Machine-learning estimates for possibly hypothetical materials (not calculations):

non-crystalline Ge–Se–S (51 at.% Ge, 38 at.% Se and 11 at.% S) by ML-r2SCAN with HSE06's shift (remark: a learned potential made the glass; this method failed a lab check) -> predicted Tauc gap 0.81 eV
non-crystalline yttrium magnesium oxide (Mg/(Y+Mg) = 0.13) by ML-r2SCAN with HSE06's shift (remark: a learned potential made the glass; this method failed a lab check) -> predicted Tauc gap 5.15 eV
non-crystalline HfBNbBaOx (Hf:B:Nb:Ba = 31:25:24:20) by ML-r2SCAN with HSE06's shift (remark: a learned potential made the glass; this method failed a lab check) -> predicted Tauc gap 4.64 eV
amorphous Si84Al16 oxynitride with 5% N by ML-r2SCAN with HSE06's shift (remark: a learned potential made the glass; this method failed a lab check) -> predicted Tauc gap 6.72 eV
amorphous Si93Ni7 oxynitride with 25% N by ML-r2SCAN with HSE06's shift (remark: a learned potential made the glass; this method failed a lab check) -> predicted Tauc gap 4.77 eV
amorphous B54Mg24Si22 oxynitride with 20% N by ML-r2SCAN with HSE06's shift (remark: a learned potential made the glass; this method failed a lab check) -> predicted Tauc gap 5.73 eV
non-crystalline As–Sb–Se (19 at.% As, 29 at.% Sb and 52 at.% Se) by ML-r2SCAN with HSE06's shift (remark: a learned potential made the glass; this method failed a lab check) -> predicted Tauc gap 1.23 eV
non-crystalline Sn–Ge–Te–Se (11 at.% Sn, 53 at.% Ge, 24 at.% Te and 12 at.% Se) by ML-r2SCAN with HSE06's shift (remark: a learned potential made the glass; this method failed a lab check) -> predicted Tauc gap 0.35 eV
non-crystalline Sc-Ca-Y-O-N (cation ratio Sc:Ca:Y = 76:13:11, N/(N+O) = 0.39) by ML-r2SCAN with HSE06's shift (remark: a learned potential made the glass; this method failed a lab check) -> predicted Tauc gap 3.34 eV
non-crystalline ZrYOx (Zr:Y = 63:37) by ML-r2SCAN with HSE06's shift (remark: a learned potential made the glass; this method failed a lab check) -> predicted Tauc gap 5.19 eV
non-crystalline SrTaTiOx (Sr:Ta:Ti = 45:40:15) by ML-r2SCAN with HSE06's shift (remark: a learned potential made the glass; this method failed a lab check) -> predicted Tauc gap 4.79 eV
amorphous Nb58Sc21Ba14Si7 oxide by ML-r2SCAN with HSE06's shift (remark: a learned potential made the glass; this method failed a lab check) -> predicted Tauc gap 4.45 eV
non-crystalline aluminum boron lanthanum oxide (Al0.52B0.35La0.13O1.5) by ML-r2SCAN with HSE06's shift (remark: a learned potential made the glass; this method failed a lab check) -> predicted Tauc gap 6.58 eV
non-crystalline lanthanum yttrium oxide (La0.71Y0.29O1.5) by ML-r2SCAN with HSE06's shift (remark: a learned potential made the glass; this method failed a lab check) -> predicted Tauc gap 4.95 eV
non-crystalline ScTeOx (Sc:Te = 73:27) by ML-r2SCAN with HSE06's shift (remark: a learned potential made the glass; this method failed a lab check) -> predicted Tauc gap 4.10 eV
non-crystalline NaPWOx (Na:P:W = 49:29:22) by ML-r2SCAN with HSE06's shift (remark: a learned potential made the glass; this method failed a lab check) -> predicted Tauc gap 4.73 eV
non-crystalline Al-B-O-N (cation ratio Al:B = 50:50, N/(N+O) = 0.31) by ML-r2SCAN with HSE06's shift (remark: a learned potential made the glass; this method failed a lab check) -> predicted Tauc gap 5.29 eV
amorphous La39S20Ba41 by ML-r2SCAN with HSE06's shift (remark: a learned potential made the glass; this method failed a lab check) -> predicted Tauc gap 2.22 eV
amorphous Si60Ge28Ca12 oxide by ML-r2SCAN with HSE06's shift (remark: a learned potential made the glass; this method failed a lab check) -> predicted Tauc gap 5.63 eV
non-crystalline lanthanum hafnium oxide (Hf/(La+Hf) = 0.14) by ML-r2SCAN with HSE06's shift (remark: a learned potential made the glass; this method failed a lab check) -> predicted Tauc gap 5.00 eV
amorphous Ge13As18Se69 by ML-r2SCAN with HSE06's shift (remark: a learned potential made the glass; this method failed a lab check) -> predicted Tauc gap 1.71 eV
non-crystalline ZrLaZnOx (Zr:La:Zn = 48:33:19) by ML-r2SCAN with HSE06's shift (remark: a learned potential made the glass; this method failed a lab check) -> predicted Tauc gap 5.06 eV
non-crystalline Al-Hf-O-N (cation ratio Al:Hf = 67:33, N/(N+O) = 0.18) by ML-r2SCAN with HSE06's shift (remark: a learned potential made the glass; this method failed a lab check) -> predicted Tauc gap 4.58 eV
amorphous Hf51Lu23Al15Ta11 oxide by ML-r2SCAN with HSE06's shift (remark: a learned potential made the glass; this method failed a lab check) -> predicted Tauc gap 5.17 eV
amorphous Ge9Si61Te30 by ML-r2SCAN with HSE06's shift (remark: a learned potential made the glass; this method failed a lab check) -> predicted Tauc gap 0.92 eV
non-crystalline AlHfZrOx (Al:Hf:Zr = 54:26:20) by ML-r2SCAN with HSE06's shift (remark: a learned potential made the glass; this method failed a lab check) -> predicted Tauc gap 5.53 eV
non-crystalline Ge–P–Te–S (4 at.% Ge, 16 at.% P, 26 at.% Te and 54 at.% S) by ML-r2SCAN with HSE06's shift (remark: a learned potential made the glass; this method failed a lab check) -> predicted Tauc gap 1.20 eV
amorphous Zn30Al7S31Se32 by ML-r2SCAN with HSE06's shift (remark: a learned potential made the glass; this method failed a lab check) -> predicted Tauc gap 2.29 eV
amorphous Co56Ta26Nb18 oxide by ML-r2SCAN with HSE06's shift (remark: a learned potential made the glass; this method failed a lab check) -> predicted Tauc gap 4.15 eV
non-crystalline Si-Al-O-N (cation ratio Si:Al = 89:11, N/(N+O) = 0.07) by ML-r2SCAN with HSE06's shift (remark: a learned potential made the glass; this method failed a lab check) -> predicted Tauc gap 6.70 eV
amorphous As29In6Se65 by ML-r2SCAN with HSE06's shift (remark: a learned potential made the glass; this method failed a lab check) -> predicted Tauc gap 1.52 eV
non-crystalline La-Si-O-N (cation ratio La:Si = 55:45, N/(N+O) = 0.18) by ML-r2SCAN with HSE06's shift (remark: a learned potential made the glass; this method failed a lab check) -> predicted Tauc gap 4.55 eV